Neural-network predictions for materials that may not exist (not calculations):

At the ML-r2SCAN level, Ga2Pd8Ta in C2/m shows a cohesive energy with spin-orbit coupling of 4.67 eV/atom.